Neural-network predictions for materials that may not exist

We ran ML-r²SCAN on amorphous gallium strontium oxide (Sr/(Ga+Sr) = 0.05) (remark: a learned potential made the glass) and found that its form. energy is -2.27 eV atom⁻¹.

When a-SiHfAlOx (Si:Hf:Al = 69:26:5) is calculated with ML-r²SCAN (remark: a learned potential made the glass), the form. energy is -3.00 eV atom⁻¹.

When a-Te-Mg-O-N (cation ratio Te:Mg = 85:15, N/(N+O) = 0.14) is calculated with ML-r²SCAN (remark: a learned potential made the glass), the form. energy is -1.46 eV atom⁻¹.

We ran ML-r²SCAN on a-Si-La-Sc-O-N (cation ratio Si:La:Sc = 50:42:8, N/(N+O) = 0.34) (remark: a learned potential made the glass) and found that its form. energy is -2.67 eV atom⁻¹.

When amorphous As11Ga9Ge14Se66 is calculated with ML-r²SCAN+D3 (remark: a learned potential made the glass), the form. energy is -0.21 eV atom⁻¹.

We ran ML-r²SCAN on a-Si-Ta-O-N (cation ratio Si:Ta = 90:10, N/(N+O) = 0.12) (remark: a learned potential made the glass) and found that its form. energy is -2.63 eV atom⁻¹.

When a-Si-Sr-O-N (cation ratio Si:Sr = 69:31, N/(N+O) = 0.05) is calculated with ML-r²SCAN (remark: a learned potential made the glass), the form. energy is -2.94 eV atom⁻¹.

When amorphous Al69Si25Ti6 oxynitride with 35% N is calculated with ML-r²SCAN (remark: a learned potential made the glass), the form. energy is -2.36 eV atom⁻¹.

When a-Sr-Si-Ti-O-N (cation ratio Sr:Si:Ti = 67:29:4, N/(N+O) = 0.27) is calculated with ML-r²SCAN (remark: a learned potential made the glass), the form. energy is -2.53 eV atom⁻¹.

When amorphous S94La6 oxide is calculated with ML-r²SCAN (remark: a learned potential made the glass), the form. energy is -2.07 eV atom⁻¹.

When amorphous Ga24As4Te72 is calculated with ML-r²SCAN+D3 (remark: a learned potential made the glass), the form. energy is -0.11 eV atom⁻¹.

We ran ML-r²SCAN+D3 on a-Ge–Si–Se (48 at.% Ge, 6 at.% Si and 46 at.% Se) (remark: a learned potential made the glass) and found that its form. energy is -0.11 eV atom⁻¹.

We ran ML-r²SCAN+D3 on a-Sb–Te–S (27 at.% Sb, 61 at.% Te and 12 at.% S) (remark: a learned potential made the glass) and found that its form. energy is -0.01 eV atom⁻¹.

We ran ML-r²SCAN on a-Si-Sc-O-N (cation ratio Si:Sc = 81:19, N/(N+O) = 0.38) (remark: a learned potential made the glass) and found that its form. energy is -2.26 eV atom⁻¹.

When a-Ga–Ge–Si–Se (7 at.% Ga, 7 at.% Ge, 11 at.% Si and 75 at.% Se) is calculated with ML-r²SCAN+D3 (remark: a learned potential made the glass), the form. energy is -0.24 eV atom⁻¹.

When a-Ge–As–Sb (21 at.% Ge, 29 at.% As and 50 at.% Sb) is calculated with ML-r²SCAN+D3 (remark: a learned potential made the glass), the form. energy is 0.01 eV atom⁻¹.

When a-SiMgAlOx (Si:Mg:Al = 73:17:10) is calculated with ML-r²SCAN (remark: a learned potential made the glass), the form. energy is -2.93 eV atom⁻¹.

We ran ML-r²SCAN on amorphous Al51Mg35Si14 oxide (remark: a learned potential made the glass) and found that its form. energy is -3.01 eV atom⁻¹.

We ran ML-r²SCAN+D3 on amorphous Sb6As3Si5S86 (remark: a learned potential made the glass) and found that its form. energy is -0.07 eV atom⁻¹.

When a-AlYTaSiOx (Al:Y:Ta:Si = 68:18:9:5) is calculated with ML-r²SCAN (remark: a learned potential made the glass), the form. energy is -3.23 eV atom⁻¹.

When a-Si-Y-O-N (cation ratio Si:Y = 91:9, N/(N+O) = 0.08) is calculated with ML-r²SCAN (remark: a learned potential made the glass), the form. energy is -2.80 eV atom⁻¹.

We ran ML-r²SCAN on amorphous Mg50Ti36Ge14 oxide (remark: a learned potential made the glass) and found that its form. energy is -2.84 eV atom⁻¹.

We ran ML-r²SCAN+D3 on a-Ga–Ge–Te–Se (13 at.% Ga, 19 at.% Ge, 58 at.% Te and 10 at.% Se) (remark: a learned potential made the glass) and found that its form. energy is -0.09 eV atom⁻¹.

We ran ML-r²SCAN on a-Si-La-Sc-O-N (cation ratio Si:La:Sc = 75:20:5, N/(N+O) = 0.27) (remark: a learned potential made the glass) and found that its form. energy is -2.56 eV atom⁻¹.

When a-Ge–Te (54 at.% Ge and 46 at.% Te) is calculated with ML-r²SCAN+D3 (remark: a learned potential made the glass), the form. energy is 0.06 eV atom⁻¹.

We ran ML-r²SCAN on a-LaAlTaSiOx (La:Al:Ta:Si = 50:32:10:8) (remark: a learned potential made the glass) and found that its form. energy is -3.42 eV atom⁻¹.

We ran ML-r²SCAN+D3 on a-Sb–Te (35 at.% Sb and 65 at.% Te) (remark: a learned potential made the glass) and found that its form. energy is 0.00 eV atom⁻¹.

When amorphous Si75La25 oxynitride with 18% N is calculated with ML-r²SCAN (remark: a learned potential made the glass), the form. energy is -2.75 eV atom⁻¹.

We ran ML-r²SCAN+D3 on a-Ga–Te–S (3 at.% Ga, 22 at.% Te and 75 at.% S) (remark: a learned potential made the glass) and found that its form. energy is 0.04 eV atom⁻¹.

We ran ML-r²SCAN+D3 on amorphous As32Sb18Si11Te33Se6 (remark: a learned potential made the glass) and found that its form. energy is 0.04 eV atom⁻¹.

We ran ML-r²SCAN+D3 on a-Ga–Ge–Sb–Te–S (32 at.% Ga, 8 at.% Ge, 5 at.% Sb, 30 at.% Te and 25 at.% S) (remark: a learned potential made the glass) and found that its form. energy is -0.37 eV atom⁻¹.

When amorphous Al50Si40Y10 oxide is calculated with ML-r²SCAN (remark: a learned potential made the glass), the form. energy is -3.10 eV atom⁻¹.